- Ca3Zn2Ga2Co14 (C2/m, monoclinic): ML-r2SCAN meta-GGA sunlight absorbed by an opaque piece 36.2 %
- KCu4S3 (P4/mmm, tetragonal): ML-r2SCAN meta-GGA sunlight absorbed by an opaque piece 76.1 %